Estimated by a model fitted to DFT

Ca2PI(10-14) [R-3m]/Li2AgSb(110) [F-43m] was studied in surrogate r²SCAN+rVV10, where its work of separation equals 0.7 J/m². Within surrogate r²SCAN+rVV10, P-4m2 AlGaAs2(100) [zincblende (110)] on P4/nmm PrOI(001) is found to have a work of separation of 0.21 J/m². the Ni(001)/ZrSiO4(101) (zircon type) interface was studied in surrogate r²SCAN+rVV10 (remark: this method failed a lab check: a work of adhesion's change between two substrates), where its work of separation equals 1.53 J/m². Within surrogate r²SCAN+rVV10, Fddd RuAl2(001) on R-3m TlBiTe2(0001) is found to have a work of separation of 0.86 J/m². Within surrogate r²SCAN+rVV10, GaSb(110) [F-43m]/ZnIn2Te4(100) [I-4] is found to have a work of separation of 0.46 J/m². Ba3P2O8(0001) [R-3m]/Sb2Te3(0001) [R-3m] was studied in surrogate r²SCAN+rVV10, where its work of separation equals 0.25 J/m². Within surrogate r²SCAN+rVV10, Cmcm YSi(111) on Pm-3m Ti3AlN(110) is found to have a work of separation of 2.8 J/m². Within surrogate r²SCAN+rVV10, Cmcm TiSi2(021) on Cmcm HfTe5(010) is found to have a work of separation of 0.6 J/m². Within surrogate r²SCAN+rVV10, Ta2C(0001) [P-3m1]/Os(0001) [P63/mmc] is found to have a work of separation of 6.34 J/m². Within surrogate r²SCAN+rVV10, R-3 ZnSnF6(01-12) on Pnna BiNbO4(010) is found to have a work of separation of 0.25 J/m². Within surrogate r²SCAN+rVV10, ZrPtGe(100) [Pnma]/Ta2Si(101) [I4/mcm] is found to have a work of separation of 3.69 J/m². Within surrogate r²SCAN+rVV10, R-3m Ba2NF(10-14) on P-4m2 InGaP2(100) [zincblende (110)] is found to have a work of separation of 0.95 J/m².